These calculated values have been blurred a little, so none is exact

crystal, case, theory, remark, result
alpha-GaN, As_N-Ca_Ga complex, approximate HSE06, As_N–Ca_Ga can rearrange into a lower defect, ε(0/-1) measured down from the conduction band edge 2.07 eV
baddeleyite (ZrO2), Ga atom occupying a Zr site paired with a Ta_Zr substitution, approximate HSE06, -, binding energy (positive if they attract) (Ga_Zr(-1) + Ta_Zr(0) → Ga_Zr–Ta_Zr(-1)) 0.29 eV
polar orthorhombic HfO2, C_O-Ti_Hf pair, approximate HSE06, -, binding energy (positive if they attract) (C_O(-2) + Ti_Hf(-2) → C_O–Ti_Hf(-4)) -0.77 eV
garnet Y3Al5O12, P interstitial [+5], approximate r2SCAN, -, energy barrier for diffusion (excluding formation) (in all three dimensions) 3.11 eV